At the ML-r²SCAN+rVV10 level, Rb₂SrPb₂S₄ (C2/m) shows an average electron effective mass of 0.44 m₀. At the ML-r2SCAN level, Na₂ZnGeSe₂S₂ (Pmn2₁) shows an average electron effective mass of 0.38 m₀. According to ML-r²SCAN+rVV10 with HSE06 band edges, TlBr(110) covered by BaAgP(0001) has a barrier height for holes going from the film to the substrate of 2.29 eV. According to ML-r²SCAN+rVV10, Cs2ScCeS4 (P-3m1) has a predicted band gap Eg of 0.41 eV. According to ML-r²SCAN, quasi-harmonic to first order, Sr₂YGe₃O₇ (Pmmm) has an average linear CTE at room temperature (r2SCAN) of 12.1 ppm/K. According to ML-HSE06, the CaGdAgF₆(10-10) surface (P-6) (from the bulk band edges) has an ionization potential (IP) of 7.48 eV. At the ML-r2SCAN level, amorphous silicon barium phosphorus oxide (Ba/(Si+Ba+P) = 0.37, P/(Si+Ba+P) = 0.21) (remark: a learned potential made the glass) shows a static dielectric constant ε0 of 8.5. At the ML-r2SCAN level, the Mg₃Cd₂S₅(110) surface (I-4m2) shows an ionization potential (IP) of 6.56 eV. According to ML-r²SCAN with HSE06 band edges, a vanadium vacancy defect (Va(V)) in YV₃O₉ (P2₁/m) (remark: further charges may be stable) has an acceptor ionization energy (−/0) of 2.05 eV. At the ML-r2SCAN level, an YTe contact on AlGaN₂(10-10) shows a γ_int of 0.15 J/m^2. At the ML-HSE06 level, BaTeS₂ (P-42₁m) shows an electronic part of the relative permittivity (εel) of 6.68. According to ML-RPBE, the Ti₄IrZn(001) surface (I4/mmm) has a DFT (RPBE) adsorption energy for N* of -3.12 eV.